Surrogate-model predictions

Formula  Symmetry  System  Theory  Result
HfO2  P21/c  N_i^-3, monoclinic  ML-estimated r2SCAN  migration barrier 2.32 eV
hexagonal La2O3  -  Sn atom at an interstitial site, q = +2  surrogate HSE06  activation energy for migration 1.16 eV
Sc2O3  -  interstitially diffusing Br carrying total charge +1, bixbyite  ML-r2SCAN  kinetic barrier to long-range diffusion 1.54 eV
rhombohedral LaAlO3  -  Ta on interstitial sites, q = +2  ML-r2SCAN  migration barrier 2.01 eV
Co  P63/mmc  selenium hopping via vacancies, hcp, on Co's site, paired with a vacancy of Co  surrogate r2SCAN  long-range migration barrier 0.84 eV
CdTe  -  Ar atom at an interstitial site in charge state 0, zinc-blende  ML-predicted HSE06  migration enthalpy 0.76 eV
rhombohedral YOF  -  interstitially diffusing Cr in charge state +1  ML-HSE06  migration barrier 1.86 eV
Al2O3  R-3c  P atom at an interstitial site, q = +1, corundum  ML-estimated r2SCAN  migration barrier 1.98 eV
ZrO2  P21/c  interstitial Co atoms, q = +1, monoclinic  estimated HSE06  activation energy for migration 2.78 eV
TaN  -  substitutional Mo on the N sublattice diffusing with a N vacancy, WC-type  ML-r2SCAN  migration barrier 4.9 eV
wurtzite ZnO  -  -1 state of vacancy-mediated In_Zn (V_Zn partner)  surrogate HSE06  activation energy for migration 1.35 eV
Y3Al5O12  -  interstitially diffusing Te with charge +6, garnet  surrogate HSE06  migration barrier 2.55 eV
HfSiO4  I41/amd  migration of interstitial arsenic, zircon-type, charge 0  ML-estimated r2SCAN  migration barrier 0.64 eV
Ge  Fd-3m  Ba atom at an interstitial site [+2], diamond-cubic  ML-r2SCAN  hopping barrier for long-range diffusion 1.36 eV
AlAs  F-43m  Cl migration by the vacancy mechanism, zinc-blende, on As's site, paired with a vacancy of As, charge +1  surrogate r2SCAN  hopping barrier for long-range diffusion 2.97 eV
ZnSe  -  +3 state of mobile interstitial P, zinc-blende  surrogate r2SCAN  migration barrier 1.47 eV
GaAs  -  interstitial Ta atom in the +1 charge state, zinc-blende  estimated HSE06  hopping barrier for long-range diffusion 1.64 eV
GeO2  -  As interstitial, q = +1, α-quartz  ML-estimated r2SCAN  migration enthalpy 0.98 eV
4H-SiC  -  Sn on C moving with a neighbouring V_C in charge state +1  ML-estimated r2SCAN  diffusion barrier 6.51 eV
AlN  P63mc  Ni in interstitial configuration with charge +1, wurtzite  ML-estimated HSE06  migration energy 1.07 eV
TaC  Fm-3m  H on the Ta site paired with a Ta vacancy, rock-salt  ML-r2SCAN  migration barrier 3.54 eV
ZnTe  F-43m  Cr in interstitial configuration [+3], zinc-blende  estimated r2SCAN  diffusion barrier 1.08 eV
InGaAs2  -  Fe interstitial, q = 0, ordered zinc-blende  ML-estimated r2SCAN  long-range migration barrier 0.33 eV
Si2N2O  Cmc21  Sn migration by the interstitial mechanism, orthorhombic, charge +2  ML-HSE06  diffusion barrier 0.95 eV
GaSb  -  interstitial B in charge state +3, zinc-blende  surrogate r2SCAN  migration barrier 0.83 eV
SiGe  F-43m  Ru migration by the interstitial mechanism, ordered zinc-blende, charge +2  estimated r2SCAN  hopping barrier for long-range diffusion 1.23 eV
α-quartz SiO2  -  interstitially diffusing Cu [0]  ML-predicted r2SCAN  energy barrier for diffusion (excluding formation) 0.14 eV
TiO2  P42/mnm  Ca_Ti–V_Ti pair in charge state -6, rutile  surrogate r2SCAN  migration barrier 1.88 eV
W  Im-3m  P migration by the vacancy mechanism, bcc, on W's site, paired with a vacancy of W  ML-estimated r2SCAN  migration energy 1.96 eV
Cu2O  Pn-3m  germanium migration by the interstitial mechanism, cuprite, charge 0  ML-predicted r2SCAN  migration enthalpy 0.54 eV
Si3N4  P63/m  interstitial Fe [+2], β-phase  ML-HSE06  diffusion barrier 0.41 eV
wurtzite BeO  -  Ta_Be–V_Be pair with charge +1  ML-predicted r2SCAN  energy barrier for diffusion (excluding formation) 2.74 eV